Values estimated by a neural network for materials that may not exist.

Ca11SiAsSN7 (space group P63mc) by ML-r²SCAN => B_0 71 GPa
AuKAsSe3 (space group P2_1/m) by ML-r²SCAN => Drude plasma energy ħΩ_p 2.0 eV